Machine-learning estimates, not calculations

Crystal & Symmetry & Case & Theory & Remark & Result \\
\hline
sapphire (Al2O3) & - & Ag at an Al site next to Li on the Al site & estimated HSE06 & - & Fermi-level-dependent binding energy at mid-gap -1.57 eV \\
wurtzite AlN & - & single Y atom replacing Al in the first coordination shell of the Mo_Al substitutional defect & surrogate HSE06 & - & binding energy (positive if they attract) (between neutral defects) 0.2 eV \\
fluorite CaF2 & - & interstitial Ni beside Ta at a Ca site & ML-estimated HSE06 & shallow levels aren't counted & +2/+1 level, VBM-referenced 5.02 eV \\
fluorite-type CoSi2 & - & vacancy-assisted Nb on Si sites (with V_Si) & ML-estimated r2SCAN & - & kinetic barrier to long-range diffusion 2.23 eV \\
diamond & - & La_C substitution next to a K_i interstitial & ML-predicted HSE06 & shallow levels aren't counted & ε(+1/0) referenced to the valence band edge 1.86 eV \\
monoclinic ZrO2 & - & nearest-neighbour configuration of the Zr vacancy and Fe occupying one Zr site & ML-predicted HSE06 & - & stabilization energy of the pair in Fe_Zr(-1) + v_Zr(0) → Fe_Zr–v_Zr(-1) 0.44 eV \\
GaN & - & substitutional Sr on the Ga sublattice diffusing with a Ga vacancy in charge state -4, wurtzite & estimated r2SCAN & - & activation energy for migration 2.6 eV \\
zinc-blende GaAs & F-43m & complex of the Mg-on-Ga substitution and Ta on the Ga sublattice at nearest-neighbour separation & surrogate HSE06 & - & pair binding energy (Mg_Ga(-1) + Ta_Ga(0) → Mg_Ga–Ta_Ga(-1)) 0.07 eV \\
2H-WSe2 & P63/mmc & Si on W's site next to Ta on W's site & ML-estimated HSE06 & - & binding energy of the neutral pair 0.1 eV \\
alpha-quartz SiO2 & P3221 & nearest-neighbor pair of a Cu_i interstitial and P replacing a Si atom & ML-estimated HSE06 & shallow levels aren't counted & +3/+2 ionization level above the VBM 0.64 eV \\
wurtzite ZnO & - & Na on Zn's site next to interstitial Na & surrogate HSE06 & - & pair binding energy at total charge 0 0.74 eV \\
h-BN & - & complex of a vacant N site and an extra, interstitial Fe atom & ML-HSE06 & shallow levels aren't counted & +1/0 level, VBM-referenced 2.85 eV \\
monoclinic HfO2 & - & nearest-neighbor pair of an extra, interstitial O atom and an In_Hf substitution & ML-predicted HSE06 & - & complex binding energy for total charge -1 0.18 eV \\
ZrSiO4 & I41/amd & Al in place of one Si atom paired with Be in place of one Si atom & ML-HSE06 & - & binding energy with pair and constituents neutral 0.99 eV \\
diamond cubic Si & Fd-3m & La_Si-Sr_Si complex & estimated HSE06 & - & energy released by the reaction La_Si(0) + Sr_Si(0) → La_Si–Sr_Si(0) 2.13 eV \\
4H-SiC & P63mc & V_C defect immediately neighbouring the Se_Si substitutional defect & estimated HSE06 & shallow levels aren't counted & 0/-1 transition level relative to the CBM (downward) 0.46 eV \\